ML-DFT (r2SCAN) gives a Ca<sub>4</sub>Si<sub>3</sub>(100) slab (space group I-43d, #220) a specific surface energy of 0.8 J/m^2. ML-DFT (PBEsol) gives a Nb<sub>3</sub>TaN<sub>4</sub>(100) slab (space group Pm-3m, #221) a specific surface energy of 1.4 J/m^2. ML-DFT (r2SCAN) gives a BaSnO<sub>3</sub>(21-31) slab (space group R3m, #160) a specific surface energy of 1.3 J/m^2. ML-DFT (r2SCAN) gives a W<sub>5</sub>SiB<sub>2</sub>(100) slab (space group Pmmm, #47) a specific surface energy of 2.9 J/m^2. ML-DFT (r2SCAN) predicts that a Hf<sub>4</sub>ZnInC<sub>2</sub>(0001) slab (space group P-6m2, #187) has a specific surface energy of 1.7 J/m^2. ML-r2SCAN+rVV10 predicts that a BaOs<sub>2</sub>(0001) slab (space group P6<sub>3</sub>/mmc, #194) has a specific surface energy of 0.6 J/m^2. ML-DFT (r2SCAN) gives a MgHf<sub>3</sub>N<sub>4</sub>(411) slab (space group I4/mmm, #139) a specific surface energy of 1.9 J/m^2. ML-DFT (LDA) predicts that the (11-23) surface of ZrTi2Co3 (space group P-3m1) has a specific surface energy of 2.5 J/m^2.